{"formula": "ScHfRuRh", "sg": "P-6", "xc": "ML-DFT (r2SCAN)", "predicted Eg [eV]": 0.0}
{"formula": "Zn3AsSe4I", "sg": "P6_3mc", "xc": "ML-r2SCAN and r2SCAN+rVV10", "low-frequency dielectric constant": 10}
{"formula": "LiCuCo2Ag12(100) surface", "sg": "P-1", "xc": "ML-DFT (r2SCAN)", "surface formation energy [J m-2]": 1.0}
{"formula": "Al3Os on amorphous SiO2", "xc": "ML-DFT (r2SCAN)", "remark": "a learned potential made the glass", "unrelaxed work of separation [J m-2]": 0.9}
{"formula": "Cs3Ga2(AsO4)3", "sg": "Cm", "xc": "ML-DFT (r2SCAN)", "optical permittivity ε_opt": 2.8}
{"formula": "cubic ScN(100)/orthorhombic Sb2S3(100)", "xc": "ML-r2SCAN+rVV10", "remark": "this method failed a lab check", "work of separation W_sep [J m-2]": 0.4}
{"formula": "Pr2(HAsF3)3·H2F", "sg": "P21/c", "case": "interstitial F", "xc": "ML-hybrid DFT (HSE06)", "remark": "further charges may be stable; 4f levels left out", "(0/-) CTL above the VBM [eV]": 1.8}
{"formula": "zinc oxide", "sg": "Fm-3m", "case": "zinc diffusion via vacancies, ion charge: 2, path: the easiest", "xc": "ML-HSE06 on a learned potential's paths", "migration energy ΔEm [eV]": 0.8}
{"formula": "strontium manganite", "sg": "P6_3/mmc", "case": "absolute temperature 300 K", "xc": "ML-r2SCAN+U", "kL (no isotope scattering) [W/m-K]": 5}
{"formula": "I41/amd TiO2(112) on Pnma YScO3(100)", "xc": "ML-r2SCAN+rVV10 with HSE06 band edges", "valence band discontinuity ΔEv (positive if higher in TiO2) [eV]": 0.0}
{"formula": "Pt2Si5(40-1) surface", "sg": "C2/c", "xc": "ML-DFT-LDA", "work function Φ [eV]": 4.9}
{"formula": "a-Zr0.57Al0.25La0.18O1.785", "xc": "ML-r2SCAN+rVV10", "remark": "a learned potential made the glass", "Young's modulus [GPa]": 125}